ML-DFT (r2SCAN) predicts that tetragonal CoRhPd₆ (P4/mmm) has a minimum plasma frequency of 5.07 eV.
ML-DFT (r2SCAN) predicts that monoclinic CaAuZn (C2/m) has a minimum plasma frequency of 3.96 eV.
ML-DFT (r2SCAN) predicts that hexagonal Sc₃PdSi₃Ge₂ (P6̄2m) has a minimum plasma frequency of 2.88 eV.
ML-DFT (r2SCAN) predicts that rhombohedral Au₆In (R3̄) has a minimum plasma frequency of 7.60 eV.
ML-DFT (r2SCAN) gives orthorhombic AlMn₂Pt₃ (Cmmm) a minimum plasma frequency of 3.11 eV.
ML-DFT (r2SCAN) predicts that Y11In6Ge4 (I4/mmm) has a minimum plasma frequency of 1.08 eV.
ML-DFT (r2SCAN) gives TiPt6Au (Fmm2) a minimum plasma frequency of 3.60 eV.
ML-DFT (r2SCAN) gives monoclinic Ti₂AuPt₆ (P2/m) a minimum plasma frequency of 2.73 eV.